- Y6Zn9Cl4O14F20 (P1, No. 1): ML-HSE06 hybrid DFT estimated bandgap energy 4.03 eV
- nickel pyrovanadate (P21/c, No. 14): ML-HSE06 hybrid DFT estimated bandgap energy 3.89 eV
- Ca2MgAl2ZrO8 (P21/c, No. 14): ML-HSEsol estimated bandgap energy 6.10 eV
- CdZrTiO5 (P212121, No. 19): ML-HSE06 hybrid DFT estimated bandgap energy 4.56 eV
- MgSc4W(AsO4)6 (Cm, No. 8): ML-evGW0 estimated bandgap energy 3.48 eV
- Li5GaS4 (P21/m, No. 11): ML-HSE06 hybrid DFT estimated bandgap energy 3.96 eV
- Ra2Ca4La3H21 (Pnma, No. 62): ML-HSE06 hybrid DFT estimated bandgap energy 3.04 eV
- ordered PbTe0.8Se0.2 (I4/mmm, No. 139): ML-DD-r²SCANH with spin-orbit coupling estimated bandgap energy 0.50 eV
- LiTlCe2S4 (Cmcm, No. 63): ML-HSE06 hybrid DFT estimated bandgap energy 2.19 eV
- La2ZrS5 (Pnma, No. 62): ML-G0W0 with spin-orbit coupling estimated bandgap energy 2.16 eV
- ScTaVO6 (P42nm, No. 102): ML-HSE06 hybrid DFT estimated bandgap energy 2.93 eV
- ZrTl3Sn4Se13 (Pnma): ML-HSE06 with spin-orbit coupling estimated bandgap energy 0.00 eV
- ordered MoAs1.2P0.8 (C2/m, No. 12): ML-HSE06 hybrid DFT estimated bandgap energy 0.00 eV
- Te4Pt8SeO3 (P-3m1, No. 164): ML-HSE06 hybrid DFT estimated bandgap energy 0.00 eV
- Ba3Sr6Li9Pa3SeS20 (Imm2, No. 44): ML-HSE06 hybrid DFT estimated bandgap energy 2.69 eV
- MgC11O20 (Pm, No. 6): ML-HSE06 hybrid DFT estimated bandgap energy 5.02 eV
- Sr3PdGa10O20 (P-1, No. 2): ML-HSE06 hybrid DFT estimated bandgap energy 3.59 eV
- Bi3InSe6 (Pnnm, No. 58): ML-HSE06 hybrid DFT estimated bandgap energy 1.31 eV
- Mg2GaPN4 (C2/c, No. 15): ML-DD-RSH-CAM with spin-orbit coupling estimated bandgap energy 4.81 eV
- GaTlP2 (R3m): ML-DD-r²SCANH with spin-orbit coupling estimated bandgap energy 0.60 eV
- Mg2TiSbO5N (Pbca): ML-HSE06 hybrid DFT estimated bandgap energy 3.80 eV
- Hf(IO3)4 (P4/n, No. 85): ML-HSE06 hybrid DFT estimated bandgap energy 4.75 eV
- BaMoF8 (P422, No. 89): ML-HSE06 hybrid DFT estimated bandgap energy 4.09 eV
- Pt2O3F2 (P-1, No. 2): ML-HSE06 hybrid DFT estimated bandgap energy 1.61 eV